Output of a DFT surrogate for materials that may not exist.

crystal  symmetry  method  largest spin moment within a sphere [μB]
CaMn₃C₃  P2₁/m  ML-r2SCAN  2.07
AlMo(PO₄)₃  R-3  ML-r2SCAN  0.67
Y₂Co₂CrPtZn₂  P-4m2  ML-r2SCAN  3.15
SrCeI₄  C2/c  ML-r2SCAN+U  1.26
HgMn₃O₇  P-1  ML-r2SCAN+U  2.65
MgMn₃Rh₄  Pmmm  ML-r2SCAN  3.83
RuPd₃Pt₂  Cmmm  ML-r2SCAN  1.43
Mn₇Cr₂AgIr₁₀  C2/m  ML-r2SCAN  3.57
Tl₄SiIrRuF₁₃  P2₁/c  ML-r2SCAN  0.87
SrUCl₄  P-6  ML-r2SCAN+U  2.81
MnAu₇As₂  I4/mmm  ML-r2SCAN  4.30
V₆TaO₁₂  P-1  ML-r2SCAN  1.48